# ML estimates for possibly hypothetical materials (not first-principles results)

orthorhombic Ir13Ru3(100) slab (#38) | an ML model of the study of adsorption in HSE06 (starting from r2SCAN's structures) | adsorption energy of H by HSE06 -0.82 eV
ZnLa2GeN4 (Pmn21) | ML-r2SCAN+rVV10, quasi-harmonic to first order | mean linear thermal expansion at 300 K by r2SCAN 7.6 10⁻⁶/K
ZnO(0001)/YH2 interface | ML-r2SCAN with HSE06 band edges (remark: this method failed a lab check) | electron barrier -0.39 eV
glassy Y0.42Hf0.24Al0.21Si0.13O1.06N0.41 | ML-r2SCAN+rVV10 (remark: a learned potential made the glass) | Young's modulus 128 GPa